At the ML model of a dielectric-dependent hybrid with spin–orbit coupling level, the interface of β-Al0.25In0.5Ga1.25O3 with β-AlInxGa1−xO3 (x = 0.25) grown on β-Ga2O3(−201) (remark: this method failed a lab check) shows a hole barrier from the first layer into the second of 0.44 eV.
According to an ML model of a dielectric-dependent hybrid with spin–orbit coupling, the interface of PbSnO3 with LaLuO3 grown on Ba0.5Pb0.5TiO3(001) (remark: this method failed a lab check) has a hole barrier from the first layer into the second of -0.01 eV.
According to an ML model of a dielectric-dependent hybrid with spin–orbit coupling, β-In0.25Ga1.75O3/β-AlIn0.5Ga0.5O3 on β-Al0.25Ga1.75O3(010) (remark: this method failed a lab check) has a hole barrier from the first layer into the second of 0.01 eV.
According to an ML model of a dielectric-dependent hybrid with spin–orbit coupling, SrSn0.25Ti0.75O3/LaAl0.25Sc0.75O3 on SrTiO3(001) (remark: this method failed a lab check) has a hole barrier from the first layer into the second of -0.07 eV.